CaZn$_{3}$O$_{4}$ in Pm$\bar{3}$n, (111) surface plane, from the bulk band edges
functional: ML-hybrid DFT (HSE06)
ionisation energy: 5.47 eV

ordered ScAl$_{0.6}$Ga$_{0.4}$F$_{6}$ in R$\bar{3}$, (01$\bar{1}$2) surface plane, from the bulk band edges
functional: ML-hybrid DFT (HSE06)
ionisation energy: 12.06 eV

Y2O2Se in P-3m1, (0001) surface, from the bulk band edges
functional: ML-DFT (r2SCAN)
ionisation energy: 4.75 eV

In$_{2}$PaNbO$_{8}$ in Cmmm, (131) surface plane, from the bulk band edges
functional: ML-hybrid DFT (HSE06)
ionisation energy: 7.93 eV

LiNbO3 in C2/m, (11-3) surface, from the bulk band edges
functional: ML-DFT (r2SCAN)
ionisation energy: 7.89 eV

C$_{8}$H$_{10}$SnN$_{2}$O$_{7}$ in C2/c, (110) surface plane, from the bulk band edges
functional: ML-r2SCAN+rVV10
ionisation energy: 6.55 eV

InScN2 in I-42d, (101) surface, from the bulk band edges
functional: ML-DFT (r2SCAN)
ionisation energy: 4.78 eV

AgFe$_{4}$F$_{14}$ in Pnnm, (012) surface plane, from the bulk band edges
functional: ML-hybrid DFT (HSE06)
ionisation energy: 10.45 eV

LiScSe$_{2}$ in P$\bar{3}$m1, (10$\bar{1}$1) surface plane, from the bulk band edges
functional: ML-DFT (r2SCAN)
ionisation energy: 5.24 eV

Ca$_{2}$HfSe$_{4}$ in Pbam, (100) surface plane, from the bulk band edges
functional: ML-r2SCAN+rVV10
ionisation energy: 5.47 eV

K$_{2}$CeNpTe$_{2}$Se$_{2}$ in P1, (011) surface plane, from the bulk band edges
functional: ML-r2SCAN+rVV10
ionisation energy: 3.59 eV

BiGeS$_{4}$ in C2/m, (010) surface plane, from the bulk band edges
functional: ML-r2SCAN+rVV10
ionisation energy: 5.83 eV

Ca$_{7}$TaSi$_{2}$As$_{9}$ in P2$_{1}$/m, (101) surface plane, from the bulk band edges
functional: ML-DFT (r2SCAN)
ionisation energy: 3.86 eV

BaSiSe$_{3}$ in Pnma, (001) surface plane, from the bulk band edges
functional: ML-r2SCAN+rVV10
ionisation energy: 5.10 eV

Lu$_{4}$Bi$_{2}$O$_{9}$ in P2$_{1}$/c, (100) surface plane, from the bulk band edges
functional: ML-DFT (r2SCAN)
ionisation energy: 4.82 eV

SiP2O7 in P63/m, (10-10) surface, from the bulk band edges
functional: ML-DFT (r2SCAN)
ionisation energy: 11.18 eV

Al$_{6}$Ge$_{4}$O$_{15}$ in R3, (01$\bar{1}$2) surface plane, from the bulk band edges
functional: ML-hybrid DFT (HSE06)
ionisation energy: 7.31 eV

Na4Be2SnSi6O18·2H2O in C2/c, (100) surface, from the bulk band edges
functional: ML-hybrid DFT (HSE06)
ionisation energy: 7.98 eV

Mg$_{2}$SbF in Cmce, (010) surface plane, from the bulk band edges
functional: ML-r2SCAN+rVV10
ionisation energy: 4.13 eV

AgPt$_{2}$(PO$_{4}$)$_{3}$ in R$\bar{3}$c, (10$\bar{1}$0) surface plane, from the bulk band edges
functional: ML-hybrid DFT (HSE06)
ionisation energy: 8.66 eV

N$_{6}$H$_{12}$Cl$_{2}$GeSe$_{2}$ in Cmc2$_{1}$, (010) surface plane, from the bulk band edges
functional: ML-hybrid DFT (HSE06)
ionisation energy: 5.28 eV

Li2InGaO4 in P-3m1, (11-20) surface, from the bulk band edges
functional: ML-hybrid DFT (HSE06)
ionisation energy: 6.75 eV

Ba$_{3}$(BO$_{3}$)N in P6$_{3}$/mmc, (10$\bar{1}$0) surface plane, from the bulk band edges
functional: ML-DFT (r2SCAN)
ionisation energy: 2.18 eV

Mg$_{2}$NiWO$_{6}$ in P$\bar{1}$, (1$\bar{1}$0) surface plane, from the bulk band edges
functional: ML-r2SCAN+U
ionisation energy: 6.97 eV